Formula	Space group	System	Method	Remark	Result
Nb3AuI3Cl4	P3m1, trigonal	-	ML-r2SCAN+rVV10	-	predicted VBM–CBM gap 0.60 eV
Li3W2N5	I41, tetragonal	-	ML-r2SCAN, quasi-harmonic to first order	-	average linear CTE at 300 K (r2SCAN) 10.9 ×10⁻⁶ K⁻¹
K6Te2S	P-62m, hexagonal	-	ML-r2SCAN+rVV10	-	shear modulus G 9.5 GPa
ZrN contact to InAs(001)	-	-	ML-r2SCAN with HSE06 band edges	this method failed a lab check	Ec − EF at the interface -0.39 eV
TaRhTe4	Pmn21, orthorhombic	(014) slab	ML-r2SCAN+rVV10	-	work function 4.83 eV
GaSe monolayer on a Pd(100) electrode	-	-	ML-r2SCAN+rVV10 with HSE06 band edges	this method failed a lab check	Ec − EF at the interface 1.20 eV
Ru	P63/mmc, hexagonal	dilute limit of Pt doping	ML-DFT (r2SCAN)	-	solution energy referenced to the solute's elemental chemical potential 0.10 eV
Ba2Au2SbAs	P-6m2, hexagonal	-	ML-r2SCAN+rVV10	-	bulk modulus 57 GPa